Estimates, from a fitted model

# ML-estimated Debye temperature [K]; ML-estimated melting point T_m [K]
BaFe0.34Mn1.66Se2O is 232 1500
GdCu0.31In1.69 is 232 1400
Mo5P1.8B1.2 is 488 2200
CoSm2S2Se2O14 is 337 1100
Ti0.28V0.72 is 335 1700
SrCu2As1.81P0.19 is 259 1300
Pd0.94Pt0.06 is 272 1800
Nb0.3Mo0.7B2 is 743 2800
RhZr3Se6 is 247 1600
Sr2CuTe0.52W0.48O6 [I4/m] is 393 1800
CaPd2Ga is 236 1300
RuSn2Hf is 267 1800
Co1.03Fe0.97CrGa [F-43m] is 417 1400
InNbSb is 263 1500
Ge6CuH10O10 is 314 590
Ag2Pt is 258 1500
Cu2CaP2 is 357 1400
Al2Si3 is 507 930
SnCuV is 308 1200
Ni2DyGe2 is 323 1700
CeTl2Cu5 is 207 1100
Li2Ni2.85Co0.15B [P4_332] is 396 1200
AgGe is 234 690
Ag3Sb0.3As0.7S3 is 136 750
Nb2TiAs is 387 2200
Ca3Ba2Br2O4 is 289 1700
IrYCa2O6 is 457 2000
TaPRu is 388 2200
Ba2Ag2Cd(SeO)2 [I4/mmm] is 215 1500
Ta0.15Hf0.85 is 202 2100
Bi2Co3Se2 is 205 1000
GaTbTe is 225 1600